Estimated by a model fitted to DFT

zircon-type ThSiO4(100) with a rhombohedral SrSn2As2(0001) overlayer was studied in ML-estimated r2SCAN+rVV10 (remark: this method failed a lab check: work of separation), where its interface separation energy equals 0.44 J m-2. Within ML-estimated r2SCAN+rVV10, Cr(110) bonded to Nb-ended NbB2(0001) (remark: this method has passed no lab check, and failed one on pairs that react) is found to have a work of interfacial separation per unit area of 4.81 J m-2. hexagonal Ru7B3(10-10) with an orthorhombic V6Si5(010) overlayer was studied in ML-estimated r2SCAN+rVV10, where its interface separation energy equals 5.53 J m-2. Within ML-estimated r2SCAN+rVV10, tetragonal KInTe2(211) with a cubic MgAg(100) overlayer (remark: this method failed a lab check: work of separation) is found to have an interface separation energy of 0.84 J m-2. Cu3Au(111) on Ca-ended CaTiO3(010) (orthorhombic perovskite structure) was studied in ML-estimated r2SCAN+rVV10 (remark: this method failed a lab check: a work of adhesion's change between two substrates), where its work of interfacial separation per unit area equals 0.97 J m-2. Within ML-estimated r2SCAN+rVV10, tetragonal Fe2B(211) with a CsCl-type ErMg(110) overlayer is found to have an interface separation energy of 3.2 J m-2. Within ML-estimated r2SCAN+rVV10, CuAu-I-type MnPt(110) with a hexagonal YSi2(11-20) overlayer is found to have an interface separation energy of 3.19 J m-2. Within ML-estimated r2SCAN+rVV10, cubic InP(110) with an A15 W(100) overlayer (remark: this method failed a lab check: work of separation) is found to have an interface separation energy of 2.87 J m-2.